At the ML-r2SCAN+rVV10 level, amorphous germanium-silicon-sulfur (13 at.% Ge, 57 at.% Si and 30 at.% S) (remark: a learned potential made the glass) shows a Young's modulus of 64 GPa.

At the ML-r2SCAN+rVV10 level, amorphous Sb9In3Se88 (remark: a learned potential made the glass) shows a Young's modulus of 14 GPa.

According to ML-r2SCAN+rVV10, amorphous indium-selenium (22 at.% In and 78 at.% Se) (remark: a learned potential made the glass) has a Young's modulus of 22 GPa.

According to ML-r2SCAN+rVV10, amorphous Hf-Nb-O (cation ratio Hf:Nb = 54:46) (remark: a learned potential made the glass) has a Young's modulus of 108 GPa.